Machine-learning estimates, not calculations

* alpha-quartz SiO2 [P3221], Sr on Si's site next to interstitial N: ML-HSE06 (remark: shallow levels aren't counted) ε(−2/−3) − E_v 5.88 eV
* theta-Al2O3 [C2/m], interstitial Be next to interstitial H: estimated HSE06 pair binding energy (positive means attraction) for (Be_i-H_i)^+3 formed from Be_i^+2 + H_i^+1 -0.93 eV
* polar orthorhombic HfO2, interstitial arsenic (As_i) diffusion, 1+ charge state: estimated HSE06 migration barrier 1.38 eV
* wurtzite AlN [P63mc, no. 186], germanium–manganese defect pair (Ge_Al–Mn_Al): surrogate HSE06 (remark: shallow levels aren't counted) ε(0/−2) − E_v 5.15 eV
* 4H-SiC, chromium–nitrogen defect pair (Cr_C–N_i): estimated HSE06 (remark: shallow levels aren't counted) E_c − ε(+2/+1) 2.83 eV
* ZB GaAs, arsenic-site tellurium adjacent to a vanadium interstitial: ML-predicted HSE06 (remark: shallow levels aren't counted) ε(+2/+1) − E_v 0.82 eV
* zincblende GaSb [F-43m, no. 216], scandium–yttrium defect pair (Sc_Ga–Y_Ga): ML-predicted HSE06 pair binding energy (positive means attraction) for n-type limit, E_F = E_c -0.01 eV
* InGaZnO4 [P2/m, no. 10], antimony–tungsten defect pair (Sb_Zn–W_In), ordered alloy: ML-estimated HSE06 (remark: shallow levels aren't counted) ε(+6/+4) − E_v 1.39 eV
* alpha-quartz GeO2, zinc–beryllium defect pair (Zn_Ge–Be_i): ML-predicted HSE06 pair binding energy (positive means attraction) for neutral pair from neutral constituents 8.32 eV
* wurtzite GaN [P63mc, no. 186], vacancy–nitrogen defect pair (v_Ga–N_i): ML-HSE06 (remark: shallow levels aren't counted) ε(+2/+1) − E_v 0.73 eV
* rocksalt MgO, interstitial chromium (Cr_i) diffusion, neutral charge state: ML-r2SCAN migration barrier 0.42 eV
* β-Ga2O3 [C2/m, no. 12], iron–niobium defect pair (Fe_Ga–Nb_Ga): ML-HSE06 (remark: shallow levels aren't counted) ε(+1/0) − E_v 3.47 eV
* monoclinic ZrO2 [P21/c, no. 14], barium–strontium defect pair (Ba_Zr–Sr_Zr): ML-predicted HSE06 (remark: shallow levels aren't counted) ε(−2/−4) − E_v 2.21 eV
* cubic BN, germanium–hydrogen defect pair (Ge_B–H_i): ML-estimated HSE06 pair binding energy (positive means attraction) for (Ge_B-H_i)^+2 formed from Ge_B^+1 + H_i^+1 -0.51 eV
* HfZrO4 [Pc, no. 7], titanium–copper defect pair (Ti_Hf–Cu_i), ordered alloy: ML-predicted HSE06 pair binding energy (positive means attraction) for (Ti_Hf-Cu_i)^+1 formed from Ti_Hf^0 + Cu_i^+1 0.39 eV
* CdTe [F-43m], W migration by the interstitial mechanism, zinc-blende, charge +6: ML-HSE06 migration barrier 1.88 eV